crystal & functional & Schottky barrier Φ_n [eV] \\
\hline
Sb(0001)/Sc₂O₃(110) (bixbyite type) interface & ML-r2SCAN+rVV10 with HSE06 band edges & 3.2 \\